Estimates, from a fitted model

# ML-estimated total thermal conductivity [W/(m K)]; ML-estimated Debye temperature Θ_D [K]; ML-estimated Young's modulus [GPa]; ML-estimated T_m [K]; ML-estimated formation enthalpy [eV/atom]
Al<sub>0.56</sub>In<sub>0.44</sub>As: 7.5 310 90 1400 -0.46
Y<sub>4</sub>NiB: 1.63 280 90 1200 -0.36
Lu<sub>1.99</sub>Co<sub>0.01</sub>O<sub>3</sub>: 9.7 390 200 2700 -3.90
Mg<sub>0.86</sub>Sr<sub>0.14</sub>F<sub>2</sub>: 4.77 520 110 1300 -3.93
Pd<sub>5</sub>SrSe: 23.3 250 110 1500 -0.54
Sc6Ta4O19: 5.8 550 250 2400 -3.58
TaCoPd: 27.7 340 250 1700 -0.29
As<sub>2</sub>SrS<sub>4</sub>: 1.16 230 38 880 -0.81
Zn<sub>2</sub>GeSb<sub>2</sub>Te<sub>6</sub>: 0.61 180 44 810 -0.26
La<sub>9</sub>Sc<sub>8</sub>Ge<sub>2</sub>Sb<sub>3</sub>Se<sub>18</sub>: 1.02 260 90 1800 -1.85
CuAs<sub>2</sub>: 12.7 300 100 860 -0.07
SnSi<sub>7</sub>: 21.1 490 130 1300 0.00
BiPSe<sub>3</sub>: 0.90 170 38 830 -0.22
Zr6.22Hg0.1095Mn0.6205Te2.05 [P-62m]: 4.54 270 140 1900 -0.65
YbCd<sub>2</sub>As<sub>2</sub>: 2.58 220 79 1300 -0.66
CaCu<sub>2</sub>As<sub>1.62</sub>Sb<sub>0.38</sub>: 12.3 240 71 1200 -0.56